Estimated by a model fitted to DFT

crystal	method	ideal work of separation [J m-2]
NbTe2 (20-1) [C2/m] grown on V (110) [Im-3m]	surrogate r²SCAN+rVV10	2.08
Ta2C (0001) [P-3m1] grown on WC (10-11) [P-6m2]	surrogate r²SCAN+rVV10	5.69